Learned estimates of DFT results for possibly hypothetical materials.

Calculations on In2Ga10BC7 (P3_121) with ML-r2SCAN yield a formation energy of 0.04 eV atom⁻¹.
With ML-r2SCAN, we obtain for Hf18Cr4Ga3N14 (Aea2) a formation energy of -1.44 eV atom⁻¹.
Calculations on Co3CdSi (Pm-3m) with ML-r2SCAN yield a formation energy of 0.02 eV atom⁻¹.
With ML-r2SCAN, we obtain for Ti5NbRu6 (Immm) a formation energy of -0.74 eV atom⁻¹.